At the ML-r²SCAN+rVV10 with HSE06 band edges level, orthorhombic FeSe2 (010) on top of tetragonal BaTiO3 (100) shows a valence band step from BaTiO3 to FeSe2 of 1.30 eV.

According to ML-r²SCAN+rVV10, a B2 PrMg (110)/tetragonal TaTe4 (110) stack (remark: this method failed a lab check) has a work of separation W_sep of 1.73 J/m^2.

According to ML-r²SCAN+rVV10, C17H23Cl2N3O2Zn (P1) has an effective mass of holes of 9.9 m0.

At the ML-HSE06 with spin–orbit coupling level, Al0.5625Ga0.4375As0.1875Sb0.8125/GaSb on InP(001) (remark: this method failed a lab check) shows a conduction band step from Al0.5625Ga0.4375As0.1875Sb0.8125 to GaSb of -0.08 eV.

According to ML-r²SCAN, a dilute Mn dopant in bcc wolfram has a solution energy E_sol (elemental solute reference) of 0.63 eV.

At the ML-r²SCAN level, Al2InSrZn (Imm2) shows a shear elastic modulus of 38.6 GPa.

At the ML-r²SCAN level, a TiSb2 contact to 6H-SiC (000-1) shows an interface energy E_int of 1.73 J/m^2.

According to ML-r²SCAN, Cs2O6Rb (Pa-3) has an estimated band gap of 0.18 eV.

According to ML-HSE, Ni substituting for Zn (Ni_Zn) in Al2GeN4Zn (I-42m) (remark: further charges may be stable) has a donor level (+/0) above Ev of 0.97 eV.

At the ML-r²SCAN+U, with HSE06's ε∞ level, FeMg10O11 (P-1) shows a static εr of 10.4.

According to ML-r²SCAN, CKO3Rb (Ibca) has an electron band mass of 0.61 m0.

At the ML-r²SCAN+rVV10 level, a tetragonal Sr2TiO4 (001)/fcc Au (111) stack, lattice match 4 (remark: this method failed a lab check) shows a work of separation W_sep of 0.82 J/m^2.